Rough figures, taken from calculations and perturbed at random.

Next is V_O in hafnon (hafnium silicate), where approximate DFT-HSE06 puts the metastable (2+/+) charge transition level below the CBM at 3.82 eV.
Checked the approximate r2SCAN with HSE06 band edges hole Schottky barrier for RhSi deposited on c-BN (110) (remark: this method failed its lab check) and got about 2.5 eV.
If you need the segregation energy from bulk Si for B in place of Ge or Si at the interface of Si0.5Ge0.5 on Si(001) (1.69×10¹⁴ per cm²) (remark: the alloy is an ordered stand-in), approximate DFT-r2SCAN gives -0.24 eV.
Approximate r2SCAN (Ansatz, on VASP's structure, k points: 4, spin orbit: False) puts the change in electron Schottky barrier height for Sn_Si at the a-Zr0.50Si0.50/Si contact (plane 4, site 1, 4 Si neighbours, sample 2) at about 0.0 eV.
The predicted electron Schottky barrier for V3Pd deposited on InP (001) (remark: this method failed its lab check), using approximate r2SCAN with HSE06 band edges, is about 0.7 eV.
Approximate DFT-HSE06 | the Sc_Al–V_N complex in aluminum nitride | (-/2-) charge transition level below the CBM | 0.2 eV
